Crystal & Theory & Remark & Predicted Tauc gap [eV] \\
\hline
melt-quenched amorphous indium-germanium-antimony-selenium (12 at.% In, 36 at.% Ge, 13 at.% Sb and 39 at.% Se) & ML-r2SCAN with HSE06's shift & a learned potential made the glass; this method failed a lab check & 0.46 \\
melt-quenched amorphous Zr-Ta-Hf-Sr-O (cation ratio Zr:Ta:Hf:Sr = 58:22:13:7) & ML-r2SCAN with HSE06's shift & a learned potential made the glass; this method failed a lab check & 4.97 \\
amorphous Si44Ge28B23Zr5 oxide & ML-r2SCAN with HSE06's shift & a learned potential made the glass; this method failed a lab check & 6.06 \\
melt-quenched amorphous Ti-Ga-Zr-O (cation ratio Ti:Ga:Zr = 57:28:15) & ML-r2SCAN with HSE06's shift & a learned potential made the glass; this method failed a lab check & 4.17 \\